Estimates, from a fitted model

For each compound: ML-estimated fundamental gap [eV]; ML-estimated volume per atom V₀ [Å³]; ML-estimated bulk modulus K [GPa]; ML-estimated shear modulus [GPa]; ML-estimated formation enthalpy per atom [eV per atom]
FeO₃P: 3.3, 11.4, 89, 44.5, -2.12
Tl0.99Rb0.01CoTe2: 0.18, 26, 37.2, 19.1, -0.23
Dy₂Li₂O₁₀Ti₃: 3.5, 11.2, 148, 75, -3.34
Al1.98RuSe0.02: 0.33, 13.9, 177, 105, -0.68
La₁.₉₄Sm₀.₀₆CuPdO₆ (space group P2₁/c): 1.0, 12.5, 147, 51, -2.30
Ce₂FeMnO₆: 1.2, 12.1, 151, 63, -2.93
BeOPPr (space group P4/nmm): 2.0, 15.6, 107, 65, -2.19
Cu1.8O0.24S0.76 (space group R-3m): 2.0, 14.5, 86, 23.6, -0.31
Na5Ag2As3Se9: 1.8, 25, 24.5, 10.3, -0.60
Dy₃Al₀.₅Si₀.₉Ge₀.₁S₇: 2.6, 21, 75, 35.1, -1.86
Yb₀.₅Ho₁.₅O₃: 4.6, 14.5, 150, 70, -3.93
CdCl₁₀Mg₂Rb₄: 6.0, 27, 26.1, 13.3, -2.14
C₄Co₄Si: 0.56, 9.2, 224, 100, 0.03
B₄Fe₃GdS₁₂: 1.5, 17.6, 61, 26.9, -0.80
Sn₀.₅Al₀.₅O₂: 4.6, 10.4, 222, 114, -2.51
Br₅InO₆Sr₇: 4.3, 22, 53, 26.7, -2.80